Q: What does ML-r2SCAN+rVV10 give for the (2-11) surface of ZrSn8Si3Se24 [P1]?
A: The surface energy is 0.46 J/m².

Q: What does ML-r²SCAN give for an Ag4In3Pb3(11-20) slab [P3m1]?
A: The electron work function is 4.07 eV.

Task: estimate the ML-r2SCAN+rVV10 result for K(110) on SrHfO3(001) (orthorhombic perovskite structure) (remark: this method failed a lab check).
Answer: work of separation (WoS) 0.51 J/m²

Task: estimate the ML-r2SCAN+rVV10 result for GdRhCl6 [C2].
Answer: estimated electronic band gap 2.06 eV

Q: What does ML-r2SCAN+rVV10 with HSE06 band edges give for Cr vacancy in SrCuCrS3 [Cmcm] (in the growth that favours it most) (remark: further charges may be stable)?
A: The midgap formation energy is 1.72 eV.

Q: What does ML-r2SCAN with HSE06 band edges give for a vacant Br site (VBr) in TbBi2O4Br [P4/mmm] (remark: further charges may be stable; 4f levels left out)?
A: The donor level (0/+) above E_v is 2.28 eV.

Task: estimate the ML-r²SCAN result for the (111) surface of MgGa2 [Fm-3m].
Answer: meta-GGA (r2SCAN) adsorption energy for *H 0.02 eV

Q: What does ML-r2SCAN+rVV10 with HSE06 band edges give for a Fe(110)/YAlO3(100) (orthorhombic perovskite structure) stack?
A: The n-type Schottky barrier is 3.04 eV.

Task: estimate the ML-r2SCAN+rVV10 result for C14H19N3 [P21].
Answer: enthalpy of formation -0.06 eV atom⁻¹

Task: estimate the ML-r2SCAN+rVV10 with HSE06 band edges result for I4/mcm Cr5B3(001) on Fm-3m CdO(100) (remark: this method failed a lab check).
Answer: n-type Schottky barrier -1.07 eV

Q: What does ML-r²SCAN give for the AuSb2/AlGaN2(10-10) interface?
A: The specific interfacial energy is 1.80 J/m².

Q: What does ML-r²SCAN give for Cu3Al7 [Im-3m]?
A: The ħω_p is 6.16 eV.

Q: What does ML-r2SCAN+rVV10 with HSE06 band edges give for a Sb2Te3(0001) (R-3m)/NaAlF4(010) (Cmcm) stack?
A: The valence band step from the substrate to the film is 5.05 eV.

Q: What does ML-r²SCAN give for NbMoPd5Rh5 [C2/m]?
A: The enthalpy of formation is -0.21 eV atom⁻¹.

Task: estimate the ML-r2SCAN+U result for Na2CdCl4 [P21/c] (remark: without LO-TO splitting).
Answer: highest phonon wavenumber at q = 0 (without LO–TO splitting) 276 cm^-1

Task: estimate the ML-DD-r2SCANH with spin-orbit coupling result for LiBiO2 [R3m].
Answer: estimated electronic band gap 2.94 eV